{"compound": "NiAl(110) on KCl(001) (rock salt structure)", "method": "ML-r2SCAN+rVV10 with HSE06 band edges", "electron injection barrier [eV]": 3.65}